Estimates, from a fitted model

Each compound, then its ML-estimated mean atomic volume [Å³]
PbK9IO9, 20.2
Bi14H10Br4FeO2Te7, 24.3
Nb2As0.63S0.37C, 13.96
Sc2SmKRb2O6, 15.69
AlSi2Ru2, 13.75
ordered CdTe0.5Se0.5 (I-42d, No. 122), 30.4
Cs0.7Rb0.3AsH2O4, 15.25
scandium mercury sulfide Sc2HgS4, 21.9